Throughout this document, values are a machine-learned model's estimates of what the named functional would produce, not calculations or measurements. Some random noise has been added.

The estimated r2SCAN value of the work of separation (relaxed, with the impurity staying on whichever surface gives the lower energy) for the Au(001)/Y2SiO5(-111) (X2 oxyorthosilicate structure) interface with a sheet density of 2.6e14 N atoms per cm² (remark: not checked against measurements) is 0.1 J/m².
The estimated r2SCAN+rVV10 number for the relaxed adhesion energy (work per area to split the interface, minimized over which surface keeps the impurity) of Fe(110) bonded to Al-ended γ-LiAlO2-type LiAlO2(101) with a sheet density of 1.2e15 Mn atoms per cm² in between (remark: this method failed a lab check: a work of adhesion's change between two substrates) is 1.8 J/m².
Next is Cu(001) on C-ended tungsten carbide-type WC(0001) with Cl at a coverage of 0.19 ML trapped beneath the film (remark: this method has passed no lab check, and failed one on pairs that react), where estimated r2SCAN+rVV10 puts the relaxed separation work at 2.84 J/m2.
Based on estimated r2SCAN, the relaxed work of separation (cost per unit area of detaching the film, with the impurity on the more favourable face) for Pd(111) deposited over 4.5 Cl atoms per square nanometre on TiN(110) (rock salt structure) (remark: not checked against measurements) is estimated at about 0.5 J/m².
For reference, the estimated HSE06 pairwise binding energy for a pair of adjacent defects in SiGe, ordered as zinc blende (the real alloy is random) comprising the S-on-Ge substitution and Na substituting for Si (remark: all defects neutral) is about 3.38 eV.
Note on the Ti5Ge3 (Mn5Si3 type)/Ge(001) interface with interstitial Li (remark: an idealized interface): interfacial segregation energy (energy at the preferred interface site, taking the semiconductor interior as zero) with estimated r2SCAN is about -0.8 eV.
For a layer of Nb(110) on a substrate of Si-ended La2SiO5(010) (X1 oxyorthosilicate structure) with 3.2e14 atoms/cm² of Cl sandwiched between them (remark: this method failed a lab check: a work of adhesion's change between two substrates), we find the estimated r2SCAN+rVV10 relaxed work of separation to be about 0.49 J/m2.
